| Crystal | Space group | Functional | Result |
|---|---|---|---|
| monoclinic Zn2HfO4 | C2/m | ML-r2SCAN0 | electronic permittivity 3.45 |
| triclinic Pb8Cr7SiO32 | P1 | ML-r2SCAN | electron effective mass 8.4 m_e |
| MgScTlO4 | Imma | ML-r2SCAN | estimated band gap 2.01 eV |
| cubic Ba2MgWO6 (110)/cubic MnSe (100) | - | ML-r2SCAN+rVV10 with HSE06 band edges | valence offset (film less substrate) -3.25 eV |